Surrogate-model predictions

At the ML-predicted r²SCAN+rVV10 level, a PdSi(011)/NdTe(100) junction shows a work of separation of 1.52 J/m².
According to ML-predicted r²SCAN+rVV10, a Sn(100)/Sc2S3(001) junction (remark: this method failed a lab check: work of separation) has a work of separation of 0.64 J/m².
According to ML-predicted r²SCAN+rVV10, a film of NiAl(110) on corundum-type Ga2O3(11−20) (remark: this method failed a lab check: a work of adhesion's change between two substrates) has a work of separation of 1.61 J/m².
According to ML-predicted r²SCAN+rVV10, P63/mmc V2AlC(10-10) on Fd-3m LuRh2(110) has a work of separation of 3.14 J/m².
According to ML-predicted r²SCAN+rVV10, a CaSe(100)/KLaTe2(10-14) junction has a work of separation of 0.39 J/m².
At the ML-predicted r²SCAN+rVV10 level, Fm-3m ThN(100) on Fm-3m NaCl(110) (remark: this method failed a lab check: work of separation) shows a work of separation of 0.53 J/m².
According to ML-predicted r²SCAN+rVV10, a TiGa3(101)/SrO(100) junction (remark: this method failed a lab check: work of separation) has a work of separation of 0.77 J/m².
According to ML-predicted r²SCAN+rVV10, Imm2 Cu2GeTe3(010) on Fd-3m YNi2(110) has a work of separation of 2.47 J/m².
At the ML-predicted r²SCAN+rVV10 level, a PtSi(100)/Nb3Au(100) junction shows a work of separation of 4.07 J/m².
At the ML-predicted r²SCAN+rVV10 level, a Zn(10-10)/TmIn3(100) junction shows a work of separation of 1.65 J/m².
At the ML-predicted r²SCAN+rVV10 level, an Ag(110)/MnF2(100) junction (remark: this method failed a lab check: work of separation) shows a work of separation of 0.54 J/m².
According to ML-predicted r²SCAN+rVV10, a LaGa2(10-12)/NdGa2(10-12) junction has a work of separation of 3.01 J/m².
According to ML-predicted r²SCAN+rVV10, a V6Si5(110)/Pd3B(001) junction has a work of separation of 3.58 J/m².
According to ML-predicted r²SCAN+rVV10, a Sm(0001)/rhombohedral Ga2O3(0001) junction (remark: this method failed a lab check: work of separation) has a work of separation of 2.77 J/m².
According to ML-predicted r²SCAN+rVV10, a TiRe(100)/Fe3Al(100) junction has a work of separation of 5.97 J/m².
According to ML-predicted r²SCAN+rVV10, a TaN(11-20) [P-62m]/WP2(010) junction has a work of separation of 1.28 J/m².
According to ML-predicted r²SCAN+rVV10, a ZrTe2(0001)/BaO2H2(001) junction (remark: this method failed a lab check: work of separation) has a work of separation of 0.35 J/m².
According to ML-predicted r²SCAN+rVV10, Rh(001) on HfN(110) (rock salt structure) (remark: this method has passed no lab check, and failed one on pairs that react) has a work of separation of 5.04 J/m².
At the ML-predicted r²SCAN+rVV10 level, a HfN(100)/GaSe(0001) [P63/mmc] junction (remark: this method failed a lab check: work of separation) shows a work of separation of 1.01 J/m².
According to ML-predicted r²SCAN+rVV10, a Pr(0001)/Co2AlSi2(0001) junction has a work of separation of 3.73 J/m².
According to ML-predicted r²SCAN+rVV10, a Sc3InN(110)/Zn2SnO4(100) [spinel (110)] junction (remark: this method failed a lab check: work of separation) has a work of separation of 3.66 J/m².
According to ML-predicted r²SCAN+rVV10, F-43m NiMnSb(110) on Pm-3m CsPbCl3(110) (remark: this method failed a lab check: work of separation) has a work of separation of 0.89 J/m².
At the ML-predicted r²SCAN+rVV10 level, a Sm(0001)/Ti6Ge5(011) junction shows a work of separation of 2.63 J/m².
According to ML-predicted r²SCAN+rVV10, a film of Ta(110) on V-terminated SrVO3(001) (remark: this method has passed no lab check, and failed one on pairs that react) has a work of separation of 3.65 J/m².